# Properties predicted by machine learning for materials that may not exist

Within ML-RPBE, LuNi2Si3 (001) (I4/mmm) is found to have an energy of oxygen adsorption with the revised Perdew–Burke–Ernzerhof (RPBE) functional of -1.4 eV. Within ML-RPBE, InGa2As3 (010) (Pmn2_1) is found to have an energy of oxygen adsorption with the revised Perdew–Burke–Ernzerhof (RPBE) functional of 1.4 eV. Within ML-BEEF-vdW, on RPBE's structures, TaFeSc4 (001) (Pmma) is found to have a BEEF-vdW carbon adsorption energy E_ads of 0.4 eV. Within an ML model of the study of adsorption in HSE06+D4 (starting from r2SCAN's structures), InAl2Pt3 (113) (Pmmm) is found to have an energy of adsorption of OH from the D4-corrected HSE06 hybrid functional of -1.0 eV. ThBeP2Au3 (001) (Cc) was studied in ML-RPBE, where its energy of nitrogen adsorption with the revised Perdew–Burke–Ernzerhof (RPBE) functional equals 0.5 eV. Within an ML model of the study of adsorption in HSE06 (starting from r2SCAN's structures), the (001) surface of AgPMoSO8 (P-1) is found to have an adsorption energy E_ads of H2O calculated with the HSE06 hybrid functional of -0.7 eV. The (001) surface of HfNb3BiS (P4mm) was studied in an ML model of the study of adsorption in HSE06 (starting from r2SCAN's structures), where its adsorption energy E_ads of OH calculated with the HSE06 hybrid functional equals 0.6 eV. Within an ML model of the study of adsorption in HSE06 (starting from r2SCAN's structures), MnAl3Ge (10-1) (P2_1) is found to have an E_ads(F) from HSE06 of -1.6 eV. VBe2C2 (0001) (P-3m1) was studied in ML-r2SCAN, where its E_ads(H) from r2SCAN equals -0.3 eV. TiNb2WO8 (10-1) (C2/m) was studied in ML-BEEF-vdW, on RPBE's structures, where its BEEF-vdW hydrogen adsorption energy E_ads equals -0.1 eV. InHf2SnTe2 (0001) (P6_3/mmc) was studied in ML-RPBE, where its energy of hydrogen adsorption with the revised Perdew–Burke–Ernzerhof (RPBE) functional equals 0.1 eV. Within an ML model of the study of adsorption in HSE06 (starting from r2SCAN+rVV10's structures), Pd2Ge (210) (Pnma) is found to have an adsorption energy E_ads of CH3 calculated with the HSE06 hybrid functional of 0.8 eV. Within ML-r2SCAN, Ca2Au12Al5 (0001) (R-3m) is found to have an E_ads(F) from r2SCAN of -1.7 eV. Within ML-RPBE, PuO2 (100) (Pa-3) is found to have an energy of chlorine adsorption with the revised Perdew–Burke–Ernzerhof (RPBE) functional of -0.1 eV. The (110) surface of RuRhSb2 (Pmc21) was studied in ML-r2SCAN, where its E_ads(N) from r2SCAN equals 0.6 eV. Within an ML model of the study of adsorption in HSE06 (starting from r2SCAN's structures), Ti3InBi5 (11-20) (P6/mmm) is found to have an adsorption energy E_ads of CO calculated with the HSE06 hybrid functional of -1.4 eV.